About these data: all values are estimated by a machine-learned model of the named method and are neither calculated nor measured. Some random noise has been added.

The ML-estimated r²SCAN+rVV10 functional places the relaxed interfacial work of separation for a film of NiAl(110) on C49-type HfSi$_2$(101) with Cl at 4.7 atoms per nm² at the interface (remark: this method has passed no lab check, and failed one on pairs that react) at about 0.9 J/m².
Result for a vacancy of Al next to Na on Al's site in zinc-blende AlAs (F-43m), ML-estimated HSE06 level, E_bind (positive = bound) for neutral pair from neutral constituents: about 1.06 eV.
Going by ML-estimated r2SCAN, the work of separation for Ag(001) on tugarinovite-type WO$_2$(111) with 1.8e14 atoms/cm² of O where the two meet (remark: not checked against measurements) should be 0.7 J/m².
Note that the ML-estimated HSE06 Eb (positive if bound) for neutral defects for C_O–Co_i in theta-alumina is about 4.98 eV.
We report the ML-estimated HSE06 complex binding energy (energy cost of separating the pair) for neutral defects for the complex formed by a substitutional Cr atom and a substitutional Sb atom in Si as 1.6 eV.
Modelling an overlayer of Pd(001) on rutile-type RuO$_2$(101) with 0.15 ML of C at the buried interface (remark: this method has passed no lab check, and failed one on pairs that react) with ML-estimated r²SCAN+rVV10, one finds that the relaxed film-substrate work of separation is 1.9 J/m².
The ML-estimated HSE06 number for the binding energy (positive if they attract) (between neutral defects) of O on S's site next to interstitial Cl in 2H-WS2 (P63/mmc) is 1.0 eV.
Here the relaxed adhesion energy (work per area to split the interface, minimized over which surface keeps the impurity) for Cu(111)/rock salt-type LiF(110) with 9.0 B atoms per square nanometre between film and substrate (remark: this method failed a lab check: a work of adhesion's change between two substrates) is given by ML-estimated r²SCAN+rVV10 as 0.31 J/m².
